# Values estimated by a neural network for materials that may not exist (not simulated directly)

ML-r2SCAN+U gives hexagonal Fe3MnO8 (space group P63mc) (remark: without LO-TO splitting) a top zone-centre optical mode of 769 cm⁻¹.
ML-r2SCAN+U predicts that cubic LaCrF6 (space group Fm-3m) has a compression modulus of 85 GPa.
ML-r2SCAN meta-GGA predicts that rhombohedral Li2MgNi3O8(0001) surface (space group R-3m) (from the bulk band edges) has a valence band maximum below the vacuum level of 5.05 eV.
ML-r2SCAN meta-GGA gives a neutral Sc monovacancy (V_Sc) in monoclinic AgSc(SO4)2 (space group C2/m) (Sc-rich) a defect formation enthalpy ΔH_f of 13.67 eV.
ML-r2SCAN with hybrid band edges predicts that TiZnO3 deposited on Ga2AsSb (remark: a learned potential made the glass; this method failed a lab check) has a ΔE_c (TiZnO3 relative to Ga2AsSb) of 1.49 eV.
ML-r2SCAN with HSE06 band edges predicts that As incorporated on the Mg sublattice (As_Mg) in monoclinic MgAl2TiO6 (space group P21) (remark: further charges may be stable) has a (+/0) defect level above the top of the valence band of 4.21 eV.
an ML model of the study of adsorption in HSE06+D4 (starting from r2SCAN's structures) gives tetragonal Hf4IrGe(100) surface (space group P4/mcc) a CO adsorption energy (HSE06+D4) of -3.22 eV.
ML-r2SCAN+rVV10 gives amorphous SiBPOx (Si:B:P = 80:11:9) (remark: a learned potential made the glass) an elastic modulus (E) of 58 GPa.